Machine-learning estimates, not calculations

Crystal; Method; Remark; Work of separation [J/m²]
B2 ThTe(111)/cubic LaMg₂(111) interface; ML-r²SCAN+rVV10; -; 1.71
rhombohedral InF₃(112̄0)/rhombohedral MgAl₂Se₄(0001) interface; ML-r²SCAN+rVV10; -; 0.3
P42/mnm V8N(100) on Pm-3m LaZn(110); ML-r²SCAN+rVV10; -; 3.11
orthorhombic RbO(011)/orthorhombic Sc₂S₃(001) interface; ML-r²SCAN+rVV10; -; 0.65
face-centered cubic Au(100)/orthorhombic BiInO₃(100) interface; ML-r²SCAN+rVV10; this method failed a lab check: work of separation; 0.95
tetragonal FePt(100)/distorted antiperovskite Ca₃AsN(100) interface; ML-r²SCAN+rVV10; this method failed a lab check: work of separation; 2.27
P-3m1 SnS2(0001) on P63/mmc Zr2N2S(0001); ML-r²SCAN+rVV10; -; 0.62
P4/mmm NbIr(110) on Fd-3m MgAl2O4(100); ML-r²SCAN+rVV10; this method failed a lab check: work of separation; 3.05